{"compound": "AgHgSbO3", "space_group": "Cm", "method": "ML-r2SCAN and r2SCAN+rVV10", "high-frequency dielectric constant ε∞": 5.37}
{"compound": "Cs7Mg7BeZn23P23", "space_group": "P-1", "method": "ML-HSE06", "high-frequency dielectric constant ε∞": 8.1}
{"compound": "Li2FeF4", "space_group": "Cmmm", "method": "ML-r2SCAN+U and HSE06", "high-frequency dielectric constant ε∞": 2.11}
{"compound": "Tl3NbSe4", "space_group": "I-43m", "method": "ML-r2SCAN and r2SCAN+rVV10", "high-frequency dielectric constant ε∞": 7.65}